Q: What does ML-r2SCAN give for Ti3Ge9Pb4O8 (space group Cmmm)?
A: The intrinsic resistivity at 300 K is 49 μΩ·cm.

Q: What does ML-r2SCAN give for orthorhombic ZnIrLa2 (space group Amm2, orthorhombic)?
A: The free-carrier plasma frequency is 3.7 eV.

Q: What does ML-r2SCAN give for Ni7Ir5Cu4 (space group P-4m2)?
A: The free-carrier plasma frequency is 3.7 eV.

Task: estimate the ML-r2SCANh result for Cu2SiO3 (space group P42/mmc) (remark: without LO-TO splitting).
Answer: highest optical phonon frequency at Γ 1060 cm⁻¹

Task: estimate the ML-r2SCAN result for tetragonal NiV2ScB (space group P4/mmm, tetragonal).
Answer: rigidity modulus 90 GPa

Task: estimate the ML-r2SCAN+rVV10 result for a neutral vacant mercury site in tetragonal MoBi4Hg3NaCs3 (space group I4/mmm, tetragonal) (Hg-rich).
Answer: defect formation enthalpy ΔH_f 0.8 eV

Task: estimate the ML-r2SCAN+rVV10 with HSE06 band edges result for Fd-3m Ge(111) on P4/nmm Ba2OTe(001).
Answer: valence band step from Ba2OTe to Ge 1.6 eV

Task: estimate the ML-r2SCAN result for a (331)-oriented surface of cubic BaMg2 (space group Fm-3m, cubic).
Answer: electron work function 2.7 eV

Q: What does ML-r2SCAN+U give for a neutral vacant oxygen site in monoclinic In5Ni2Li5O12 (space group C2, monoclinic) (O-rich)?
A: The defect formation enthalpy ΔH_f is 4.3 eV.

Q: What does ML-r2SCAN+U give for triclinic Mg2CoV3P6O24 (space group P1, triclinic)?
A: The CBM effective mass is 24 m0.

Task: estimate the ML model of a dielectric-dependent hybrid with spin–orbit coupling result for the KTaO3/Ba0.5Pb0.5Hf0.25Ti0.75O3 heterojunction on SrTiO3(001) (remark: this method failed a lab check).
Answer: conduction band step from KTaO3 to Ba0.5Pb0.5Hf0.25Ti0.75O3 -0.2 eV

Task: estimate the ML-r2SCAN on a learned potential's paths result for interstitial aluminum (Al_i) diffusion in cubic Al16Ag7Zr6 (space group Fm-3m, cubic) (path: the easiest).
Answer: barrier height for migration 1.6 eV

Task: estimate the ML-r2SCAN and r2SCAN+rVV10 result for monoclinic MgSiO3 (space group Cc, monoclinic).
Answer: static dielectric constant κ 4.7

Q: What does ML-r2SCAN give for a dilute Ga impurity in face-centered cubic Rh?
A: The dissolution energy from the elemental solute is -1.2 eV.

Q: What does ML-r2SCAN+rVV10 with HSE06 band edges give for P41212 TeO2(100) on C2/c Nb2O5(111)?
A: The valence band step from Nb2O5 to TeO2 is 1.0 eV.

Q: What does ML-r2SCAN give for tetragonal VAlO4 (space group I4_1/a, tetragonal)?
A: The m_h* is 2.7 m0.